Machine-learning estimates, not calculations

Task: estimate the estimated r2SCAN+rVV10 result for P213 PdGa(111) on Pm-3m HoHg(111).
Answer: work of separation 3.09 J/m2

Task: estimate the estimated r2SCAN+rVV10 result for BaNbO3(100) on an In(001) substrate.
Answer: work of separation 0.96 J/m2

Task: estimate the estimated r2SCAN+rVV10 result for HfH2(101) on a CoGe(001) substrate.
Answer: work of separation 3.08 J/m2

Q: What does estimated r2SCAN+rVV10 give for P63/mmc V2AlC(0001) on Fm-3m SnF3(100) (remark: this method failed a lab check: work of separation)?
A: The work of separation is 1.69 J/m2.